Properties predicted by machine learning for materials that may not exist:

We ran ML-r2SCAN+rVV10 with HSE06 band edges on the AgMg(110)/SiO2(101) (α-cristobalite structure) interface and found that its electron barrier is 2.91 eV.
When Ga4Cu3(105) surface in No. 139 is calculated with ML-r2SCAN meta-GGA, the surface energy is 0.83 J/m².